Estimates, from a fitted model

For each compound: ML-estimated fundamental gap [eV]; ML-estimated room-temperature thermal conductivity [W/(cm K)]; ML-estimated Hill shear modulus [GPa]; ML-estimated mean atomic volume [Å³]; ML-estimated melting point [K]
Ba2LuInSe5 = 2.28, 0.0075, 22.5, 29, 1500
Al₂BaSe₄ = 4.19, 0.0141, 18.7, 28, 1500
SnTl₄Se₃ = 0.35, 0.0051, 15.5, 29, 870
Sr₃Sc₁.₇Fe₀.₃Ba₂S₂O₅ = 2.29, 0.0163, 42.6, 19.0, 2000
Ho₉La₂Rb₃S₁₈ = 2.36, 0.0123, 27.9, 26, 1800
K4MoS3O13.16Se0.84 = 2.93, 0.0121, 12.2, 16.4, 720
Sr₁.₉₆Ca₀.₀₄TiO₃I₂ (#129) = 2.79, 0.0165, 20.2, 22, 1500
CuBSeF = 2.75, 0.0339, 17.3, 16.0, 810
Zn₀.₆₂Mg₀.₃₈Se = 3.26, 0.0397, 22.4, 24, 1500
Cu₁.₁Ag₀.₉ZnSnSe₄ (#82) = 0.99, 0.0147, 20.9, 24, 1100
Cu₀.₁Li₀.₉I = 4.45, 0.0071, 10.5, 28, 700
FeTlP₂O₇ = 2.40, 0.0282, 36.1, 13.6, 1200
In₀.₁₉Ga₀.₈₁NO₀.₀₅ (#186) = 2.66, 0.223, 93, 12.1, 2000
Ti₄Zn₃SrO₁₂ = 3.06, 0.0262, 98, 10.6, 1700
Fe₅BaKO₉ = 2.02, 0.0348, 40.4, 13.9, 1700
BaCu2O3 = 1.14, 0.0397, 38.9, 14.8, 1500
AlCrTe₂.₈₂Se₀.₁₈ = 0.46, 0.0127, 18.3, 27, 1200
Sr₃As₁.₃₅B₀.₆₅O₂.₇₆ = 2.12, 0.0184, 33.1, 21, 1800
Cd₀.₀₄Mg₁.₉₆OsS₆ = 1.12, 0.0387, 39.2, 18.1, 1300
ordered Br₁.₅I₁.₅NaSn = 2.28, 0.00349, 6.4, 35, 560
Ta₂BaRb₂Se₁₁ = 1.60, 0.0056, 10.4, 30, 1000
Pr₆La₃GeBr₃O₁₄ = 4.49, 0.0151, 44.9, 17.3, 2000
In₁.₄₁Bi₀.₅₉O₃ = 2.63, 0.0275, 54, 13.6, 1600
SrCs₂Ge₃Se₈ = 2.23, 0.0051, 9.8, 32, 950
TiCuO3 = 2.52, 0.0408, 51, 11.0, 1700
Co0.36Fe2.64O4 = 1.71, 0.069, 64, 10.3, 1700
NiMg₂TeO₆ (#225) = 3.49, 0.0467, 84, 10.3, 1900
SrPbN₀.₀₆O₂.₉₄ = 1.82, 0.0158, 48.5, 14.8, 1600
Al0.09Ga0.91Sb = 0.83, 0.128, 33.1, 29, 950
Zn₀.₉₄Mg₀.₀₆Se = 2.74, 0.068, 27.3, 23, 1700
Cs0.9Rb0.1YbSe2 = 2.08, 0.0112, 18.8, 31, 1500
Mo0.92S0.08O3 = 2.89, 0.0429, 35.5, 13.2, 960